formula, space group, functional, remark, result
hafnium oxide Hf2O3, R-3c, ML-r²SCANh, -, estimated band gap 0.37 eV
amorphous Fe72B22W6, -, ML-r2SCAN, a learned potential made the glass; the modulus is about 15% above a fully relaxed glass's, Young's modulus of elasticity 184 GPa
C9H10Mo2OS, P2_1, ML-r²SCAN+rVV10, -, E_f -0.15 eV per atom
InAs/Hg0.6875Zn0.3125S0.0625Se0.5625Te0.375 on InP(001), -, ML-HSE06 + SOC, this method failed a lab check, conduction band offset ΔEc (positive if lower in the first layer) -0.16 eV